Estimates for ideal, clean interfaces

cubic Ba3SnO(110) with a C49 ZrSi2(010) overlayer by ML-predicted r2SCAN+rVV10 → work per unit area to separate the interface into two free surfaces 1.16 J m-2
hexagonal YGa2(0001) with a fcc Pb(100) overlayer by ML-predicted r2SCAN+rVV10 → work per unit area to separate the interface into two free surfaces 1.9 J m-2
cubic CsF(110) with a TiSi2(001) [Fddd] overlayer by ML-predicted r2SCAN+rVV10 (remark: this method failed a lab check: work of separation) → work per unit area to separate the interface into two free surfaces 0.95 J m-2
Heusler Co2MnSn(111) with a monoclinic Ni3Sn4(001) overlayer by ML-predicted r2SCAN+rVV10 → work per unit area to separate the interface into two free surfaces 3.44 J m-2
trigonal MgBr2(0001) with an orthorhombic FeAl6(001) overlayer by ML-predicted r2SCAN+rVV10 (remark: this method failed a lab check: work of separation) → work per unit area to separate the interface into two free surfaces 0.25 J m-2
orthorhombic Sr2Sn(100) with a marcasite-type NiSb2(010) overlayer by ML-predicted r2SCAN+rVV10 (remark: this method failed a lab check: work of separation) → work per unit area to separate the interface into two free surfaces 1.51 J m-2
trigonal BaMg2P2(10-11) with a tetragonal Ta3B2(110) overlayer by ML-predicted r2SCAN+rVV10 (remark: this method failed a lab check: work of separation) → work per unit area to separate the interface into two free surfaces 2.02 J m-2
orthorhombic CaCl2(010) with a hexagonal BN(0001) overlayer by ML-predicted r2SCAN+rVV10 → work per unit area to separate the interface into two free surfaces 0.21 J m-2
Fd-3m NdPt2(110) on P63/mmc V2GaC(0001) by ML-predicted r2SCAN+rVV10 → work per unit area to separate the interface into two free surfaces 4.09 J m-2
Ca(111) on HfO2(001) (tetragonal zirconia structure) by ML-predicted r2SCAN+rVV10 (remark: this method failed a lab check: a work of adhesion's change between two substrates) → reversible work per unit area to separate the interface into two free surfaces 1.5 J m-2
trigonal BeF2(10-11) with an orthorhombic Hf3AlN(001) overlayer by ML-predicted r2SCAN+rVV10 (remark: this method failed a lab check: work of separation) → work per unit area to separate the interface into two free surfaces 1.14 J m-2
orthorhombic antiperovskite Sr3SiO(010) with a cubic SrMg(110) overlayer by ML-predicted r2SCAN+rVV10 (remark: this method failed a lab check: work of separation) → work per unit area to separate the interface into two free surfaces 0.9 J m-2